Neural-network predictions for possibly hypothetical materials (not calculations)

Formula; Symmetry; Method; Result
Zr3Li2Rb4Cs6Te12; C222; ML-r²SCAN+rVV10; effective hole mass 1.87 m0
AlK3C12O12F18; P-3; ML-r2SCAN; effective hole mass 24.9 m0
ZnMg2BaF8; Cmmm; ML-r2SCAN; effective hole mass 6.3 m0
SnHfK2S4; P2/m; ML-r²SCAN+rVV10; effective hole mass 0.42 m0
SrC2O2F2; R3c; ML-r2SCAN; effective hole mass 7.0 m0
C9H11NO3S; P21/m; ML-r²SCAN+rVV10; effective hole mass 7.3 m0
Cs2SiH5F; I4mm; ML-r2SCAN; effective hole mass 1.57 m0
InTeI; P3m1; ML-r²SCAN+rVV10; effective hole mass 0.76 m0
Rb2KCsSe2; P-1; ML-r²SCAN+rVV10; effective hole mass 4.9 m0
MgCaBaP2; P3; ML-r2SCAN; effective hole mass 0.80 m0
Fr2Cs4Ra3Ta2Nb4O21; P-1; ML-r2SCAN; effective hole mass 11.9 m0
CoY2BaO5; Immm; ML-r²SCAN+U; effective hole mass 5.3 m0
ScLaSr3N4; C2/c; ML-r2SCAN; effective hole mass 1.80 m0
Mn3RbCs2Cl9; R-3m; ML-r²SCAN+U+rVV10; effective hole mass 6.0 m0
NaBO2 (sodium metaborate); Imm2; ML-r2SCAN; effective hole mass 2.53 m0
SnLiF3; P21/c; ML-r²SCAN+rVV10; effective hole mass 2.60 m0
NaCa2ReN4; P21/m; ML-r2SCAN; effective hole mass 2.87 m0
Mo2Sn2CoLaSr3O14; P-1; ML-r²SCAN+U; effective hole mass 4.4 m0
NpBaRb2Te4; P2/m; ML-r²SCAN+rVV10; effective hole mass 1.15 m0
Cs4HgSb2; R-3m; ML-r²SCAN+rVV10; effective hole mass 1.53 m0
MgB4O7; Iba2; ML-r²SCAN, averaged at 300 K, over all directions; ⟨m_h*⟩ 3.08 m0
C16H10Br4O4; P-1; ML-r²SCAN+rVV10; effective hole mass 5.0 m0
Ba3ZnTiWO9; Cc; ML-r2SCAN; effective hole mass 3.4 m0
SbPH16IBrN8; C2; ML-r²SCAN+rVV10; effective hole mass 5.1 m0
CsRbSr4F10; C2; ML-r2SCAN; effective hole mass 13.4 m0
YWO4Cl; C2/m; ML-r2SCAN; effective hole mass 1.84 m0
RbKNa2Se2; P4mm; ML-r²SCAN+rVV10; effective hole mass 1.89 m0
SiPN3; P21; ML-r2SCAN; effective hole mass 1.98 m0
La2Ba9S12; C2/m; ML-r²SCAN+rVV10; effective hole mass 1.62 m0
BeHgSe2; P-4m2; ML-r2SCAN; effective hole mass 0.54 m0
SrLu4UCu8N2O11; P21/c; ML-r2SCAN; effective hole mass 5.1 m0
ScCuSeS; C2/m; ML-r2SCAN; effective hole mass 0.62 m0